CaO(001)/Au(111) interface by ML-r2SCAN+rVV10 with HSE06 band edges -> ΦBn 3.6 eV